Estimated by a model fitted to DFT

Mg(10-11) (P63/mmc) deposited on Ho2O2Se(01-11) (P-3m1) | ML-r2SCAN+rVV10 (remark: this method failed a lab check: work of separation) | work of separation: 1.17 J/m2
V3Si(110) (Pm-3n) deposited on NaI(110) (Fm-3m) | ML-r2SCAN+rVV10 (remark: this method failed a lab check: work of separation) | work of separation: 1.01 J/m2
SnSe(010) (Cmcm) deposited on SnO2(110) (P42/mnm) | ML-r2SCAN+rVV10 | work of separation: 0.73 J/m2
Sr2Nb5O9(001) (P4/mmm) deposited on TiSe2(0001) (P-3m1) | ML-r2SCAN+rVV10 | work of separation: 1.39 J/m2
diamond-type C(110) covered by AgMg(110) | ML-r2SCAN+rVV10 (remark: this method failed its lab check) | work of separation: 2.28 J/m2
P213 RhSi(100) on Pm-3m SmRh(110) | ML-r2SCAN+rVV10 | work of separation: 3.04 J/m2
CuPd(110) on HfC(001) (rock salt structure) | ML-r2SCAN+rVV10 (remark: this method has passed no lab check, and failed one on pairs that react) | work of separation: 2.85 J/m2
FeP2(010) (Pnnm) deposited on RbYS2(10-14) (R-3m) | ML-r2SCAN+rVV10 | work of separation: 0.49 J/m2